Estimated by a model fitted to DFT

formula  functional  remark  work of separation (WoS) [J m-2]
Mg(0001) on IrSi(011)  ML-estimated r2SCAN+rVV10  this method has passed no lab check, and failed one on pairs that react  2.31